Estimated by a model fitted to DFT

{"compound": "diamond cubic Si", "system": "Au occupying one Si site paired with the Cl_i defect at nearest-neighbour distance", "method": "surrogate HSE06", "pair binding energy for a Fermi level at the conduction band's bottom [eV]": 1.43}
{"compound": "3C-SiC", "space_group": "F-43m", "system": "nearest-neighbor pair of Ba replacing a C atom and substitutional B on the C sublattice", "method": "ML-HSE06", "energy lowering upon pairing, B_C(-1) + Ba_C(0) → B_C–Ba_C(-1) [eV]": 0.82}
{"compound": "fluorite CaF2", "system": "interstitial Cr next to interstitial F", "method": "surrogate HSE06", "binding energy (positive if they attract) (Cr_i(+1) + F_i(-1) → Cr_i–F_i(0)) [eV]": 0.69}
{"compound": "anatase TiO2", "system": "oxygen vacancy paired with a copper interstitial", "method": "ML-HSE06", "binding energy for all-neutral constituents [eV]": 0.18}
{"compound": "wurtzite GaN", "system": "extra, interstitial chlorine atom beside fluorine substituting for nitrogen", "method": "surrogate HSE06", "binding energy (positive if they attract) (F_N(+2) + Cl_i(+1) → F_N–Cl_i(+3)) [eV]": -0.68}
{"compound": "alpha-aluminum(III) oxide", "space_group": "R3̄c", "system": "defect pair of N at the O position and a vanadium interstitial defect", "method": "ML-predicted HSE06", "binding energy (positive if they attract) (N_O(-1) + vanadium_i(+2) → N_O–vanadium_i(+1)) [eV]": 1.95}
{"compound": "wurtzite AlN", "system": "La_Al-Na_i complex", "method": "surrogate HSE06", "energy gain upon La_Al(+1) + Na_i(+1) → La_Al–Na_i(+2) [eV]": -0.06}
{"compound": "zinc-blende CdTe", "space_group": "F-43m", "system": "F on Te's site next to Hf on Cd's site", "method": "surrogate HSE06", "binding energy (positive if they attract) (between neutral defects) [eV]": 1.18}
{"compound": "diamond", "system": "interstitial H atom next to one Nb atom in place of a host C atom", "method": "estimated HSE06", "association energy for Nb_C(+1) + H_i(0) → Nb_C–H_i(+1) [eV]": 0.57}
{"compound": "hafnon, HfSiO4", "system": "N_O substitution paired with a Nb_Si substitution", "method": "estimated HSE06", "binding energy (positive if they attract) (Fermi level at the valence band's top) [eV]": -1.22}
{"compound": "cuprite Cu2O", "system": "Te occupying one O site immediately neighbouring the H_i defect", "method": "estimated HSE06", "stabilization energy of the pair in Te_O(0) + H_i(0) → Te_O–H_i(0) [eV]": 0.12}
{"compound": "hexagonal La2O3", "system": "Sn on the La sublattice adjacent to Y on the La sublattice", "method": "surrogate HSE06", "binding energy (positive if they attract) (Sn_La(+1) + Y_La(0) → Sn_La–Y_La(+1)) [eV]": 0.17}
{"compound": "bixbyite Y2O3", "system": "Mg on Y's site next to interstitial Li", "method": "ML-predicted HSE06", "binding energy with pair and constituents neutral [eV]": 5.16}
{"compound": "monoclinic ZrO2", "space_group": "P21/c", "system": "vacancy on the O sublattice paired with the F_i defect at nearest-neighbour distance", "method": "surrogate HSE06", "binding energy, neutral complex from neutral partners [eV]": 3.83}
{"compound": "rock-salt MgO", "system": "nearest-neighbour pair of Al occupying one Mg site and Ge substituting for Mg", "method": "ML-estimated HSE06", "pair binding energy at total charge +1 [eV]": 0.1}
{"compound": "zinc-blende InP", "system": "nearest-neighbor pair of Ga substituting for P and C substituting for P", "method": "ML-estimated HSE06", "charge-conserving binding energy for C_P(-1) + Ga_P(0) → C_P–Ga_P(-1) [eV]": 0.36}
{"compound": "zinc-blende ZnS", "system": "first-neighbour pair formed by an interstitial H atom and one Br atom in place of a host S atom", "method": "ML-HSE06", "complex binding energy for total charge 0 [eV]": 0.96}
{"compound": "diamond-cubic Ge", "space_group": "Fd-3m", "system": "interstitial O beside an extra, interstitial Co atom", "method": "estimated HSE06", "stabilization energy of the pair in Co_i(+1) + O_i(0) → Co_i–O_i(+1) [eV]": 0.35}
{"compound": "BN", "space_group": "F-43m", "system": "complex of carbon replacing a boron atom and a Sr_B substitution", "method": "ML-estimated HSE06", "binding energy in the neutral charge state [eV]": 5.07}
{"compound": "bulk 2H-MoS2", "system": "nearest-neighbour pair of an interstitial Li atom and Te occupying one S site", "method": "ML-predicted HSE06", "complex binding energy, Te_S(0) + Li_i(+1) → Te_S–Li_i(+1) [eV]": 0}
{"compound": "cassiterite (SnO2)", "system": "I_O-N_O pair", "method": "surrogate HSE06", "reaction energy gain for I_O(+1) + N_O(+2) → I_O–N_O(+3) [eV]": 0.48}
{"compound": "polar orthorhombic HfO2", "space_group": "Pca21", "system": "single Mo atom replacing Hf with the O interstitial as its nearest neighbour", "method": "ML-estimated HSE06", "pair binding energy for a Fermi level at mid-gap [eV]": 0.81}
{"compound": "bixbyite In2O3", "system": "P_O-Mn_i pair", "method": "ML-HSE06", "binding energy of the pair in charge state +2 [eV]": 1.3}
{"compound": "α-quartz SiO2", "space_group": "P3221", "system": "N on O's site next to interstitial O", "method": "ML-predicted HSE06", "reaction energy gain for N_O(0) + O_i(0) → N_O–O_i(0) [eV]": 2.02}
{"compound": "β-Ga2O3", "space_group": "C2/m", "system": "nearest-neighbour pair of B on the Ga sublattice and the Mo-on-Ga substitution", "method": "ML-HSE06", "binding energy (positive if they attract) (B_Ga(0) + Mo_Ga(0) → B_Ga–Mo_Ga(0)) [eV]": 0.17}
{"compound": "zinc-blende GaAs", "system": "complex of La substituting for Ga and the As_Ga substitutional defect at nearest-neighbour separation", "method": "surrogate HSE06", "binding energy for all-neutral constituents [eV]": 0.27}
{"compound": "zinc-blende AlAs", "system": "C_Al-Fe_i complex", "method": "estimated HSE06", "stabilization energy of the pair in C_Al(0) + Fe_i(0) → C_Al–Fe_i(0) [eV]": 0.93}
{"compound": "HfZrO4", "space_group": "Pc", "system": "one N atom in place of a host O atom and Be substituting for Zr side by side, an ordered alloy", "method": "ML-estimated HSE06", "pair binding energy for a Fermi level at the host's own trapped hole's level [eV]": 3.51}
{"compound": "beta-Si3N4", "system": "Ga on Si's site next to Ti on Si's site", "method": "estimated HSE06", "binding energy of the 0 complex [eV]": 0.04}